Estimates, from a fitted model

Columns: ML-estimated room-temperature thermal conductivity [W/(m K)]; ML-estimated highest Raman-active frequency [cm-1]; ML-estimated bulk modulus [GPa]
CaPbO2, 2.64, 468, 71
Ag3BiS4, 0.381, 326, 45.2
LiAlGeS4, 2.95, 477, 33.5
Cd0.81Sr0.19F2, 1.54, 394, 91
Dy2Mo4P6O27, 3.08, 1205, 77
Tl3Se4Sb, 0.360, 219, 20.1
Sm3Ga5S12, 1.52, 399, 63
YAuSb, 1.95, 174, 80
InGe0.98Si0.02Te3, 0.71, 310, 32.7
CsZnF3, 2.01, 415, 43.3
Be3Nb4SnO11, 2.80, 919, 165
NaGaGe3O8 (space group P-1), 2.93, 966, 71
Tl3PS2.88Se0.12, 0.390, 471, 21.1
Sn0.33Pb0.67S, 0.68, 169, 44.7
Ba1.25Ho0.001Mo0.749O4, 2.02, 852, 64
Zn2.958Mn0.003Fe0.099Al1.9Mo0.04Si3O12, 3.84, 1014, 179